Machine-learning estimates, not calculations

monoclinic ZrO2, C_O-I_O pair
functional: ML-estimated HSE06
remark: shallow levels aren't counted
+7/+5 charge-state transition energy above the VBM: 2.29 eV

monoclinic HfO2, substitutional N on the O sublattice next to a N atom at an interstitial site
functional: ML-estimated HSE06
remark: shallow levels aren't counted
+1/0 charge-state transition energy above the VBM: 2.42 eV